Rough figures, taken from calculations and perturbed at random

approximate HSE06 run on monoclinic HfO2, N occupying one O site paired with the In-on-Hf substitution at nearest-neighbour distance finished: fixed-charge binding energy for In_Hf(-1) + N_O(+2) → In_Hf–N_O(+1) = 0.93 eV
approximate HSE06 run on 4H-SiC, complex of phosphorus replacing a silicon atom and titanium on the silicon site finished: neutral binding energy = 0.62 eV